## cubic RuAl(100)/c-BN(110), coincidence cell 2
ML-r²SCAN+rVV10 with HSE06 band edges results
remark: this method failed a lab check
Schottky barrier Φ_n: 3.29 eV

## AlAs0.1875Sb0.8125/In0.5Al0.125Ga0.375As grown on In0.75Al0.25As(001)
ML-HSE06 + spin-orbit coupling results
remark: this method failed a lab check
conduction band step from AlAs0.1875Sb0.8125 to In0.5Al0.125Ga0.375As: -0.95 eV

## calcium manganite (CaMnO3) (R-3c), (11-20) surface, from the bulk band edges
ML-r²SCAN+U results
ionization potential (IP): 6.85 eV

## LaPdPt4 (P-6m2)
ML-r²SCAN results
estimated bandgap: 0.00 eV

## trigonal CaMg2Bi2(0001) on top of cubic GaAs(110), coincidence cell 2
ML-r²SCAN+rVV10 with HSE06 band edges results
valence band step from GaAs to CaMg2Bi2: 0.91 eV

## AgNi4Sn (F-43m)
ML-r²SCAN results
electron-phonon resistivity at 300 K: 13.6 μΩ·cm

## silver indium sulfide (AgInS2) (R-3m), (0001) surface, from the bulk band edges
ML-r²SCAN results
ionization potential (IP): 4.80 eV

## NiSnF6 (P-1)
ML-r²SCAN+U results
remark: without LO-TO splitting
ω_max(Γ): 615 cm^-1